Estimates, from a fitted model

Table. ML-estimated zero-frequency dielectric constant.
DyFO is 12
Zn₃WO₆ is 23
Be0.1Ca0.9O is 12
Mg₄LuCr₃O₁₀ is 11
EuGeS₆Ta is 16
NaH₅N₂ is 4.9
Zn₂BiP₃O₁₁ is 13
BaTa₄O₁₁ is 46
Eu₃CrO₆ is 17
FeCoO₃ is 18
Co₀.₁₅Cr₁.₈₅O₃ is 13
NiCu3Ti4O12 is 47